Predictions of a model fitted to DFT for materials that may not exist

In<sub>x</sub>Ga<sub>1−x</sub>As (x = 0.4375)/InP heterojunction, coherently strained to (001)-oriented AlAs<sub>0.6875</sub>Sb<sub>0.3125</sub>
functional: ML-HSE06 + SOC
estimated second layer's gap: 1.41 eV